Calculated results with some random noise added

formula	symmetry	case	method	remark	result
4H-SiC	P63mc	Si on C's site next to vanadium (V, which isn't a vacancy) on Si's site	approximate HSE06	-	donor level (+/0) above Ev 1.2 eV
molybdenite (MoS2)	P63/mmc, hexagonal	vacancy–tungsten complex (V_S–W_Mo)	approximate HSE06	-	acceptor level (0/-) above Ev 0.53 eV
alpha-Al2O3	R-3c, rhombohedral	carbon–carbon complex (C_O–C_O)	approximate HSE06	C_O–C_O(+8) may not be converged; C_O–C_O(+6) may not be converged; the host may rearrange around C_O–C_O(+8); a level of C_O–C_O may be missing	transition level (8+/6+) above Ev 0.77 eV
wurtzite AlN	P63mc	Hf on Al's site next to Li on Al's site	approximate HSE06	-	acceptor level (0/-) above Ev 1.28 eV
ordered Hf0.5Zr0.5O2	Pc, monoclinic	vacancy–gallium complex (V_O–Ga_Hf), an ordered alloy	approximate HSE06	-	double donor level (2+/+) above Ev 0.45 eV
monoclinic HfO2	-	zirconium–sulfur complex (Zr_Hf–S_O)	approximate HSE06	-	transition level (2+/0) above Ev 1.98 eV